Machine-learning estimates, not calculations

## NiAl (110) [Pm-3m]/PtSi (101) [Pnma]
surrogate r2SCAN+rVV10 results
ideal work of separation: 3 J m-2

## TiSb<sub>2</sub> (101) [I4/mcm]/LaRhO<sub>3</sub> (100) [Pnma]
surrogate r2SCAN+rVV10 results
remark: this method failed a lab check: work of separation
ideal work of separation: 2.4 J m-2

## CuS<sub>2</sub> (100) [Pa-3]/In<sub>4</sub>Se<sub>3</sub> (010) [Pnnm]
surrogate r2SCAN+rVV10 results
remark: this method failed a lab check: work of separation
ideal work of separation: 0.3 J m-2

## Ti<sub>2</sub>GaC (0001) [P6<sub>3</sub>/mmc]/Cu (100) [Fm-3m]
surrogate r2SCAN+rVV10 results
ideal work of separation: 4.4 J m-2

## Ru<sub>4</sub>Si<sub>3</sub> (010) [Pnma]/V (110) [Im-3m]
surrogate r2SCAN+rVV10 results
ideal work of separation: 5.7 J m-2

## CuZn (110)/Mo<sub>5</sub>Si<sub>3</sub> (101) (W5Si3 type) stack
surrogate r2SCAN+rVV10 results
remark: this method has passed no lab check, and failed one on pairs that react
ideal work of separation: 3.1 J m-2

## TiCoSb (100) [F-43m]/Ba<sub>2</sub>CaWO<sub>6</sub> (110) [I4/m]
surrogate r2SCAN+rVV10 results
ideal work of separation: 1.7 J m-2

## InSe (0001) [P6<sub>3</sub>/mmc]/RbLuO<sub>2</sub> (0001) [R-3m]
surrogate r2SCAN+rVV10 results
ideal work of separation: 0.3 J m-2

## LaRhO<sub>3</sub> (100) [Pnma]/BaAu<sub>2</sub>P<sub>4</sub> (001) [Fddd]
surrogate r2SCAN+rVV10 results
ideal work of separation: 1.7 J m-2

## Bi (0001) [R-3m]/WB<sub>2</sub> (0001) [P6<sub>3</sub>/mmc]
surrogate r2SCAN+rVV10 results
ideal work of separation: 1.6 J m-2

## La (001)/ZrO<sub>2</sub> (001) (baddeleyite structure) stack
surrogate r2SCAN+rVV10 results
remark: this method failed a lab check: a work of adhesion's change between two substrates
ideal work of separation: 1.9 J m-2

## Pm-3m PrMg(111) on I4122 CdAs2(110)
surrogate r2SCAN+rVV10 results
remark: this method failed a lab check: work of separation
ideal work of separation: 2.1 J m-2

## NbAs (103) [I4<sub>1</sub>md]/BaSe (100) [Fm-3m]
surrogate r2SCAN+rVV10 results
remark: this method failed a lab check: work of separation
ideal work of separation: 0.6 J m-2

## Cu<sub>3</sub>Au (111)/V-ended V<sub>2</sub>AlC (0001) (211 MAX type) stack
surrogate r2SCAN+rVV10 results
remark: this method has passed no lab check, and failed one on pairs that react
ideal work of separation: 4.1 J m-2

## Pm-3n Cr3Si(110) on Pm-3m KHgF3(110)
surrogate r2SCAN+rVV10 results
remark: this method failed a lab check: work of separation
ideal work of separation: 3.7 J m-2

## P4/mmm TiAl(001) on Pm-3m YPd3(100)
surrogate r2SCAN+rVV10 results
ideal work of separation: 5.4 J m-2

## TaP (001) [I4<sub>1</sub>md]/NiO (100) [Fm-3m]
surrogate r2SCAN+rVV10 results
remark: this method failed a lab check: work of separation
ideal work of separation: 1.8 J m-2

## W (110) [Pm-3n]/Al (110) [Fm-3m]
surrogate r2SCAN+rVV10 results
ideal work of separation: 4.3 J m-2

## PaN (111) [Fm-3m]/MgH<sub>2</sub> (100) [P4<sub>2</sub>/mnm]
surrogate r2SCAN+rVV10 results
remark: this method failed a lab check: work of separation
ideal work of separation: 2 J m-2

## Cmcm BaPd(010) on P4/mbm Nb3Si2(100)
surrogate r2SCAN+rVV10 results
ideal work of separation: 1.7 J m-2

## I4/mcm CuAl2(110) on P63/mmc SrCuAs(0001)
surrogate r2SCAN+rVV10 results
remark: this method failed a lab check: work of separation
ideal work of separation: 1 J m-2

## Ta<sub>4</sub>AlC<sub>3</sub> (0001) [P6<sub>3</sub>/mmc]/La (0001) [P6<sub>3</sub>/mmc]
surrogate r2SCAN+rVV10 results
ideal work of separation: 3 J m-2

## Ni<sub>3</sub>P (110) [I-4]/FeNi<sub>3</sub> (111) [Pm-3m]
surrogate r2SCAN+rVV10 results
ideal work of separation: 3.6 J m-2

## Y<sub>4</sub>C<sub>5</sub> (100) [Pbam]/NdHg (110) [Pm-3m]
surrogate r2SCAN+rVV10 results
ideal work of separation: 1.6 J m-2